Estimates for ideal, clean interfaces

ML-r2SCAN+rVV10 run on Co2AlSi2(01-11) covered by Y2C3(100) finished: ideal work of separation = 2.33 J m-2
ML-r2SCAN+rVV10 run on Pbca HfO2(010) on Pna21 CdP2(100) finished: ideal work of separation = 1.09 J m-2
ML-r2SCAN+rVV10 run on RhTe(10-10) covered by NbAu2(11-20) finished: ideal work of separation = 2.22 J m-2
ML-r2SCAN+rVV10 run on AlN(0001)A covered by CaZn2As2(0001) finished: ideal work of separation = 1.94 J m-2
ML-r2SCAN+rVV10 run on CoF2(100) covered by Pd3P2S8(0001) finished: ideal work of separation = 0.15 J m-2
ML-r2SCAN+rVV10 run on Ho(10-10) covered by HoMg(100) finished: ideal work of separation = 1.95 J m-2
ML-r2SCAN+rVV10 run on Fm-3m LiF(100) on Pnma CaZrO3(100) finished: ideal work of separation = 0.61 J m-2
ML-r2SCAN+rVV10 run on SrZn2P2(0001) covered by PbF2(111) finished: ideal work of separation = 0.93 J m-2
ML-r2SCAN+rVV10 run on BaNiO3(10-10) covered by NbGe2(0001) (remark: this method failed a lab check: work of separation) finished: ideal work of separation = 0.85 J m-2
ML-r2SCAN+rVV10 run on NaN3(01-12) covered by YIr2(100) (remark: this method failed a lab check: work of separation) finished: ideal work of separation = 0.98 J m-2
ML-r2SCAN+rVV10 run on Mg(0001) on B-ended TiB2(0001) (aluminium diboride structure) (remark: this method has passed no lab check, and failed one on pairs that react) finished: ideal work of separation = 3.72 J m-2
ML-r2SCAN+rVV10 run on Ni3Sn4(001) covered by MoN(10-10) finished: ideal work of separation = 2.2 J m-2
ML-r2SCAN+rVV10 run on C2/m NbAs2(20-1) on Pbca ZnAs(001) (remark: this method failed a lab check: work of separation) finished: ideal work of separation = 1.2 J m-2
ML-r2SCAN+rVV10 run on I4/mmm TiAl3(001) on Fd-3m HfMo2(110) finished: ideal work of separation = 4.01 J m-2
ML-r2SCAN+rVV10 run on P42/mnm Ti2N(210) on P-3m1 Ta2C(01-11) finished: ideal work of separation = 5.1 J m-2
ML-r2SCAN+rVV10 run on Bi2Te2S(0001) covered by TiO2(112) (I41/amd) finished: ideal work of separation = 0.24 J m-2